Please note that all values here are machine-learned estimates of the indicated method's results, not actual calculations or measurements. Some random noise has been added.

ML-predicted r2SCAN+rVV10 interfacial work of separation for Nb(110) on HfSiO$_4$(101) (zircon structure) with 9.7e14 Cl atoms per square centimetre trapped beneath the film (remark: this method failed a lab check: a work of adhesion's change between two substrates): 0.64 J/m2.
Result for the v(Mo)–Si(Mo) center in 2H-MoS2, ML-predicted HSE06 level, complex binding energy for neutral defects (energy cost of separating the pair): 1.1 eV.
Our ML-predicted r2SCAN estimate of the work of separation after relaxation for an overlayer of Bi(0001) on Ta$_2$C(01-12) (anti-CdI2 structure) with 2.9e14 atoms/cm² of Cl at the buried interface (remark: not checked against measurements) is 0.83 J/m2.
What does ML-predicted r2SCAN+rVV10 give for the impurity-modified work of separation of Pd(111) deposited over B at 7.9 atoms per nm² on Si$_2$N$_2$O(110) (sinoite structure) (remark: this method failed its lab check)? 2.1 J/m2.
For Mo(110) on Si-terminated CoSi(111) (FeSi structure) with 8.0e14 atoms/cm² of N between them (remark: not checked against measurements), the ML-predicted r2SCAN work of separation is 2.20 J/m2.
Note that the ML-predicted r2SCAN relaxed separation energy per unit area for NiAl(110) bonded to TiC(110) (rock salt structure) with O at an areal density of 3.8 nm^-2 in between (remark: not checked against measurements) is about 3.06 J/m2.
Method: ML-predicted r2SCAN+rVV10; property: film-substrate work of separation (including relaxation, with the impurity remaining on the surface where it is more stable); structure: Al(001) in contact with MgO(001) (rock salt structure) across an interface containing N impurities at 5.1e14 cm⁻² (remark: this method failed a lab check: a work of adhesion's change between two substrates); value: about 0.90 J/m2.
The work of separation (relaxed separated slabs minus the joined interface, per unit area, with the impurity on its preferred side) obtained with ML-predicted r2SCAN for Ti(0001) bonded to VSi-terminated V$_3$Si(001) (A15 structure) with 12.8 atoms of H per square nanometre in between (remark: not checked against measurements) is 3.1 J/m2.
In this work, the interfacial work of separation for the In(101)/YF$_3$(010) (β-YF3 structure) junction incorporating 2.7 C atoms per square nanometre (remark: not checked against measurements) at the ML-predicted r2SCAN level is 0.20 J/m2.
For the binding energy (positive if they attract) (between neutral defects) for a nearest-neighbor Te_O–F_i pair in quartz-type germania, the ML-predicted HSE06 value is about 1.26 eV.
Method: ML-predicted r2SCAN+rVV10; property: work of separation (relaxed, with the impurity staying on whichever surface gives the lower energy); structure: a film of Tl(0001) on OsB$_2$(110) (ruthenium diboride structure) with N at 1.33 monolayer coverage at the interface (remark: this method has passed no lab check, and failed one on pairs that react); value: about 0.8 J/m2.
With the ML-predicted r2SCAN functional, the minimum segregation energy (interface minus semiconductor interior, at the most favourable site) for one Fe atom in an interstitial position at the buried interface of Sr$_5$Ge$_3$-covered SiGe(001) (remark: an idealized interface) works out to -1.3 eV.
Based on ML-predicted HSE06, the complex binding energy (positive means attraction) for neutral pair from neutral constituents for a defect pair of Ca incorporated on the Ge sublattice and Cu incorporated on the Si sublattice (Ca_{Ge}–Cu_{Si}) in zinc-blende Si0.5Ge0.5 (F-43m, compositionally ordered alloy) is estimated at 1.7 eV.
